{"formula": "SiTa3", "sg": "Pm-3n, No. 223", "xc": "ML-r2SCAN", "ΔHf [eV atom⁻¹]": -0.28}
{"formula": "KTaO3/BiInO3 heterojunction grown on SrTiO3(001)", "xc": "an ML model of a dielectric-dependent hybrid + SOC", "remark": "this method failed a lab check", "electron barrier from KTaO3 into BiInO3 [eV]": 0.75}
{"formula": "Al4AuRh2Ta", "sg": "R-3m, No. 166", "xc": "ML-r2SCAN", "plasma frequency ωp [eV]": 4.46}
{"formula": "melt-quenched amorphous CoMoN (atomic ratio Co:Mo:N = 76:9:15)", "xc": "ML-r2SCAN", "remark": "a learned potential made the glass", "formation energy per atom [eV atom⁻¹]": 0.15}
{"formula": "cubic PbSe(100) covered by cubic MgO(100)", "xc": "ML-r2SCAN+rVV10", "remark": "this method failed a lab check", "separation work [J/m2]": 0.45}
{"formula": "amorphous Ti0.6Sn0.4O2 on Si", "xc": "ML-r2SCAN with hybrid band edges", "remark": "a learned potential made the glass; this method failed a lab check", "electron barrier from Si into Ti0.6Sn0.4O2 [eV]": 0.09}
{"formula": "BaGe8Sc3Y3Zr", "sg": "Imm2, No. 44", "xc": "ML-r2SCAN", "bulk modulus [GPa]": 78}
{"formula": "HfNiSc5Se10Zr", "sg": "P2/m, No. 10", "xc": "ML-r2SCAN", "remark": "without LO-TO splitting", "ω_max(Γ) [1/cm]": 283}
{"formula": "melt-quenched amorphous MoBN (atomic ratio Mo:B:N = 43:48:9, ρ = 1.885 g/cm³)", "xc": "ML-r2SCAN+rVV10", "remark": "a learned potential made the glass", "tensile modulus [GPa]": 224}
{"formula": "(111)-oriented Sc3SiTe2 surface", "sg": "P4/m, No. 83", "xc": "ML-r2SCAN+rVV10", "E_surf [J/m2]": 0.78}
{"formula": "In24AuSb7Se48", "sg": "P1", "case": "(010) surface", "xc": "ML-r2SCAN+rVV10", "E_surf [J/m2]": 0.34}
{"formula": "BaMgO2", "sg": "Pnma", "xc": "ML-HSE06", "ε∞": 3.39}